Estimates for ideal, clean interfaces

compound & method & work of separation [J m-2] \\
\hline
P-6m2 WC(10-11) on P6/mmm YB2(10-11) & surrogate r2SCAN+rVV10 & 3.3 \\